Machine-learning estimates, not calculations

crystal; theory; remark; ideal work of separation [J m⁻²]
Pm-3m Pd3Sn(111) on Fm-3m Co(111); estimated r²SCAN+rVV10; -; 3.2
Pm-3m ScAl3(110) on I-42d MgSiAs2(101); estimated r²SCAN+rVV10; this method failed a lab check: work of separation; 1.9